Machine-learning estimates, not calculations

We ran estimated r²SCAN+rVV10 on hexagonal LiPd (10-10) with a tetragonal Ni2B (110) overlayer and found that its work of separation is 3.3 J/m².
We ran estimated r²SCAN+rVV10 on rhombohedral RbErS2 (0001) with a hexagonal WN (10-10) overlayer (remark: this method failed a lab check: work of separation) and found that its work of separation is 0.4 J/m².
We ran estimated r²SCAN+rVV10 on cubic YPt2 (111) with a cubic NdMg2 (111) overlayer and found that its work of separation is 3.1 J/m².
We ran estimated r²SCAN+rVV10 on orthorhombic YGe (001) with a hexagonal Cr2AlC (0001) overlayer and found that its work of separation is 3.1 J/m².
We ran estimated r²SCAN+rVV10 on tetragonal AlInAs2 (100) [zincblende (110)] with a tetragonal Mo3B2 (201) overlayer (remark: this method failed a lab check: work of separation) and found that its work of separation is 2.2 J/m².
We ran estimated r²SCAN+rVV10 on Ca(111) on Ca-ended CaSnO3(010) (orthorhombic perovskite structure) (remark: this method failed a lab check: a work of adhesion's change between two substrates) and found that its work of separation is 1.3 J/m².
When Au(001) on Sr-ended SrVO3(001) (cubic perovskite structure) is calculated with estimated r²SCAN+rVV10 (remark: this method has passed no lab check, and failed one on pairs that react), the work of separation is 1.3 J/m².
When hexagonal Pm (0001) with a cubic CoSi (110) overlayer is calculated with estimated r²SCAN+rVV10, the work of separation is 3.2 J/m².
We ran estimated r²SCAN+rVV10 on cubic CaF2 (111) with a cubic ZrN (100) overlayer (remark: this method failed a lab check: work of separation) and found that its work of separation is 1 J/m².
We ran estimated r²SCAN+rVV10 on cubic NaBr (100) with a rhombohedral BaTiO3 (11-20) overlayer and found that its work of separation is 0.4 J/m².
We ran estimated r²SCAN+rVV10 on cubic YB6 (110) with a trigonal IrGe4 (10-11) overlayer and found that its work of separation is 1.9 J/m².
When P6/mmm VB2(10-11) on R-3 BiI3(01-12) is calculated with estimated r²SCAN+rVV10 (remark: this method failed a lab check: work of separation), the work of separation is 0.7 J/m².
We ran estimated r²SCAN+rVV10 on NiAl (110) in contact with MgAl2O4 (001) (remark: this method failed a lab check: a work of adhesion's change between two substrates) and found that its work of separation is 0.6 J/m².
When cubic Ca (110) with a cubic PrH2 (111) overlayer is calculated with estimated r²SCAN+rVV10, the work of separation is 0.9 J/m².
We ran estimated r²SCAN+rVV10 on orthorhombic CaSO4 (001) with a rhombohedral KSmS2 (0001) overlayer and found that its work of separation is 0.2 J/m².
We ran estimated r²SCAN+rVV10 on Pt3Sn (111) in contact with Mg-ended MgB2 (0001) (remark: this method has passed no lab check, and failed one on pairs that react) and found that its work of separation is 3.4 J/m².